compound  symmetry  theory  result
BaDy2SeO5  P-1  ML-DFT-r2SCAN  volume 15.8 Å³ per atom
Mg3N2  Ia-3  ML-DFT-HSE06  reflectance below the gap 0.138
Ga3Al2N5  C2  ML-DFT-r2SCAN  vibrational free energy (1000 K) -135 meV/atom
Ti2CdCoMo2Ir2  C2  ML-DFT-r2SCAN  magnon bandwidth 131 meV